Note: every value here is a machine-learned estimate of the named method's result; none was calculated or measured. Some random noise has been added.

Modelling CuAu(101) on Ti-ended aluminium diboride-type TiB2(0001) with Cl impurities at 5.3e14 cm⁻² between them (remark: this method has passed no lab check, and failed one on pairs that react) with surrogate r2SCAN+rVV10, one finds that the relaxed adhesion energy (work per area to split the interface, minimized over which surface keeps the impurity) is 1.1 J/m2.
Within the surrogate r2SCAN approximation, the segregation energy (minimum dopant energy over interface sites minus its energy within the semiconductor) for one Cu atom in an interstitial position at the interface that Si(111) forms with Y2In (remark: an idealized interface) takes the value about -1.9 eV.
Note on an interface between YIn3 (relaxed from COD 1539399) and Ge(111) containing the vanadium interstitial (remark: an idealized interface): energy of segregation (dopant at the optimal interface site minus dopant in the semiconductor) with surrogate r2SCAN is -1.84 eV.
The segregation energy (best interface site versus semiconductor bulk, negative values favour pile-up) for interstitial Au at the interface of Pd on Si(111) (remark: an idealized interface), according to surrogate r2SCAN, is -2.3 eV.
